Estimated by a model fitted to DFT

Q: What does ML-r2SCAN+rVV10 give for Mg2Sn(111) covered by ScSi(010) (remark: this method failed a lab check: work of separation)?
A: The work of separation is 1.44 J/m².

Task: estimate the ML-r2SCAN+rVV10 result for GaGeTe(0001) covered by Mo2C(010) (remark: this method failed a lab check: work of separation).
Answer: work of separation 1.51 J/m²

Task: estimate the ML-r2SCAN+rVV10 result for MgSc2S4(100) covered by Cu3VSe4(100).
Answer: work of separation 0.75 J/m²

Q: What does ML-r2SCAN+rVV10 give for Ge(110) covered by K2PdCl6(110)?
A: The work of separation is 1.23 J/m².

Task: estimate the ML-r2SCAN+rVV10 result for BaAg2(011) covered by CuAl2(211).
Answer: work of separation 1.6 J/m²

Task: estimate the ML-r2SCAN+rVV10 result for Sr2PdO3(001) covered by V2O5(001).
Answer: work of separation 0.77 J/m²

Q: What does ML-r2SCAN+rVV10 give for LaTaO4(100) covered by bcc W(100) (remark: this method failed a lab check: work of separation)?
A: The work of separation is 1.54 J/m².

Q: What does ML-r2SCAN+rVV10 give for HfSiO4(110) covered by Ti3Al(10-10) (remark: this method failed a lab check: work of separation)?
A: The work of separation is 2.07 J/m².